Estimated by a model fitted to DFT

ML-r2SCAN+rVV10 predicts that Pmn21 Te2SO7(010) on Fm-3m CaTe(100) has a W$_{sep}$ of 0.25 J/m².
ML-r2SCAN+rVV10 gives Fm-3m TaN(100) on P4/nmm BaHI(001) (remark: this method failed a lab check: work of separation) a W$_{sep}$ of 0.35 J/m².
ML-r2SCAN+rVV10 predicts that P63/mmc Ti2GaC(0001) on Pnma IrSi(010) has a W$_{sep}$ of 5.07 J/m².
ML-r2SCAN+rVV10 gives YbPd(110) [Pm$\bar{3}$m] on top of Cu(100) [Fm$\bar{3}$m] a W$_{sep}$ of 2.61 J/m².
ML-r2SCAN+rVV10 predicts that Nb$_3$Au(100) [Pm$\bar{3}$n] on top of W(110) [Im$\bar{3}$m] has a W$_{sep}$ of 5.11 J/m².
ML-r2SCAN+rVV10 predicts that CrO$_2$(110) [P4$_2$/mnm] on top of TiO$_2$(100) [P4$_2$/mnm] (remark: this method failed a lab check: work of separation) has a W$_{sep}$ of 0.66 J/m².
ML-r2SCAN+rVV10 predicts that CrSb(10$\bar{1}$0) [P6$_3$/mmc] on top of ZnAl$_2$O$_4$(110) [Fd$\bar{3}$m] (remark: this method failed a lab check: work of separation) has a W$_{sep}$ of 1.25 J/m².
ML-r2SCAN+rVV10 predicts that SrPd$_5$(10$\bar{1}$0) [P6/mmm] on top of TiO$_2$(101) [P4$_2$/mnm] (remark: this method failed a lab check: work of separation) has a W$_{sep}$ of 1.56 J/m².
ML-r2SCAN+rVV10 gives P63/mcm Ti5Si3(10-10) on Fd-3m TiW(110) [bcc (110)] a W$_{sep}$ of 4.5 J/m².
ML-r2SCAN+rVV10 gives SnF$_3$(111) [Fm$\bar{3}$m] on top of BaCO$_3$(001) [Pnma] a W$_{sep}$ of 0.65 J/m².
ML-r2SCAN+rVV10 predicts that VRh$_3$(110) [Pm$\bar{3}$m] on top of LaMg$_2$(110) [Fd$\bar{3}$m] has a W$_{sep}$ of 3.97 J/m².
ML-r2SCAN+rVV10 gives Ti$_6$O(0001) [P$\bar{3}$1c] on top of YCo$_5$(11$\bar{2}$1) [P6/mmm] a W$_{sep}$ of 4.53 J/m².
ML-r2SCAN+rVV10 predicts that F-43m GaSb(110) on P63/mmc WSe2(0001) has a W$_{sep}$ of 0.24 J/m².
ML-r2SCAN+rVV10 predicts that SrSnO$_3$(001) [Pnma] on top of Mg$_2$Si(110) [Fm$\bar{3}$m] has a W$_{sep}$ of 1.89 J/m².
ML-r2SCAN+rVV10 gives RbBr(110) [Fm$\bar{3}$m] on top of TeO$_3$(01$\bar{1}$2) [R$\bar{3}$c] a W$_{sep}$ of 0.74 J/m².
ML-r2SCAN+rVV10 predicts that YSi(010) [Cmcm] on top of Fe$_3$C(010) [Pnma] has a W$_{sep}$ of 2.51 J/m².
ML-r2SCAN+rVV10 gives V$_2$C(111) [Pbcn] on top of Ni$_2$In$_3$(10$\bar{1}$0) [P$\bar{3}$m1] a W$_{sep}$ of 3.18 J/m².
ML-r2SCAN+rVV10 gives R-3 BiI3(01-12) on Pbam Bi2Al4O9(001) a W$_{sep}$ of 0.6 J/m².
ML-r2SCAN+rVV10 predicts that BaSb$_2$O$_6$(10$\bar{1}$2) [P$\bar{3}$1m] on top of Si$_3$Ge(110) [P$\bar{4}$m2] [diamond structure (100)] has a W$_{sep}$ of 2.81 J/m².
ML-r2SCAN+rVV10 predicts that LaNi$_2$(100) [Fd$\bar{3}$m] on top of SrNbO$_3$(010) [Pnma] has a W$_{sep}$ of 2.18 J/m².
ML-r2SCAN+rVV10 predicts that Im-3m Cr(111) on Pnma NiSi(001) has a W$_{sep}$ of 3.97 J/m².
ML-r2SCAN+rVV10 predicts that ZrTe(10$\bar{1}$1) [P$\bar{6}$m2] on top of Pa(110) [I4/mmm] has a W$_{sep}$ of 2.66 J/m².
ML-r2SCAN+rVV10 predicts that the TiSi(110)–Sc(0001) interface (remark: this method has passed no lab check, and failed one on pairs that react) has a W$_{sep}$ of 2.91 J/m².
ML-r2SCAN+rVV10 predicts that Pm-3n Nb3Au(110) on Fm-3m Cu(111) has a W$_{sep}$ of 3.82 J/m².